- amorphous Nb44Pb29Hf17Bi10 oxide: ML-r2SCAN+rVV10 (remark: a learned potential made the glass) Young's modulus of elasticity 57 GPa